ML-HSE06 predicts that amorphous Ga<sub>10</sub>Ge<sub>6</sub>Sb<sub>8</sub>Te<sub>76</sub> (remark: a learned potential made the glass) has a predicted gap without tail states of 1.21 eV. ML-r2SCAN+D3 predicts that amorphous Ge48Ta15Se23S14 (remark: a learned potential made the glass) has a formation energy of -0.35 eV/atom.